Output of a DFT surrogate (not first-principles results).

| formula | symmetry | case | theory | remark | result |
|---|---|---|---|---|---|
| hexagonal Zr3La | P6_3/mmc | - | ML-r²SCAN+rVV10 | - | enthalpy of formation 0.1 eV per atom |
| orthorhombic YF3 (010)/trigonal Se (10-10) heterostructure | - | - | ML-r²SCAN+rVV10 with HSE06 band edges | - | valence-band offset (YF3 minus Se) -5.2 eV |
| CdZnTe2 (001)/ScAl3 interface | - | - | ML-r²SCAN with HSE06 band edges | this method failed a lab check | Schottky barrier height for electrons 0.5 eV |
| tetragonal AuNi2Cu | P4/mmm | (110) face | an ML model of the study of adsorption in HSE06 (starting from r²SCAN's structures) | - | adsorption energy E_ads of OH calculated with the HSE06 hybrid functional 0.2 eV |
| Si0.61C0.24N0.15 glass (density 2.627 g/cm³) | - | - | ML-r²SCAN+rVV10 | a learned potential made the glass | ΔEf -0.1 eV per atom |
| trigonal BaMg2Sb2 (0001)/monoclinic MnPS3 (001) heterostructure | - | - | ML-r²SCAN+rVV10 with HSE06 band edges | - | valence-band offset (BaMg2Sb2 minus MnPS3) 2.5 eV |
| rhombohedral LaK2Sb4O12Cl | R-3 | - | ML-r²SCAN+rVV10 | - | enthalpy of formation -2.0 eV per atom |
| Al0.625Ga0.375As0.3125P0.6875/In0.4375Al0.4375Ga0.125As0.0625P0.9375 on AlAs0.5625P0.4375(001) | - | - | ML-HSE06 with spin–orbit coupling | this method failed a lab check | valence-band offset (Al0.625Ga0.375As0.3125P0.6875 minus In0.4375Al0.4375Ga0.125As0.0625P0.9375) 0.0 eV |
| orthorhombic ThZnO3 | Pca2_1 | - | ML-r2SCAN | - | estimated band gap 3.2 eV |
| hexagonal Sn3Y5 | P6_3/mcm | (10-10) face | ML-r2SCAN | - | surface energy γ 1.2 J m⁻² |
| glassy Ni66B19Na15 | - | - | ML-r2SCAN | a learned potential made the glass; the modulus is about 15% above a fully relaxed glass's | elastic modulus 86 GPa |
| trigonal AgLuTe2 | P3m1 | temperature: 300 | ML-r2SCAN | - | isotropic average of the lattice thermal conductivity tensor at room temperature without isotopic disorder (phonon Boltzmann equation, r2SCAN meta-GGA) 0.8 W/mK |
| tetragonal AlLiSi2As4 | I-4 | Al and Li on each other's sites, charge: 0 | ML-r²SCAN+rVV10 | - | formation energy of a close antisite pair 0.7 eV |
| Mg0.73B0.27O0.37N0.51 glass | - | - | ML-r2SCAN | a learned potential made the glass | zero-frequency dielectric constant 10 |
| monoclinic CuSrSbOSe2 | P2_1/m | iridium dopant on a selenium site (IrSe) | ML-r²SCAN with HSE06 band edges | further charges may be stable | acceptor level (0/1-) above Ev 0.4 eV |
| rhombohedral SnFr6Cl8 | R-3 | - | ML-r²SCAN+rVV10 | - | electron effective mass m* 1.9 mₑ |